Estimates for ideal, clean interfaces

When P6/mmm BaAg5(11-21) on Fm-3m RbI(110) is calculated with ML-r2SCAN+rVV10 (remark: this method failed a lab check: work of separation), the work of separation per unit area is 0.39 J/m2.

We ran ML-r2SCAN+rVV10 on cubic BaMoO3(100) with a perovskite Ti3AlC(100) overlayer and found that its work of separation per unit area is 4.77 J/m2.

When P4/mmm TaRu(101) on R-3m AgScO2(01-12) is calculated with ML-r2SCAN+rVV10 (remark: this method failed a lab check: work of separation), the work of separation per unit area is 2.46 J/m2.

We ran ML-r2SCAN+rVV10 on hexagonal Ta2GaC(0001) with an orthorhombic Ir2Si(001) overlayer and found that its work of separation per unit area is 5.53 J/m2.